Machine-learning estimates, not calculations

zinc-blende GaAs, Sn in place of one Ga atom beside Se replacing an As atom | surrogate HSE06 (remark: shallow levels aren't counted) | ε(+2/0) − E_V 1.03 eV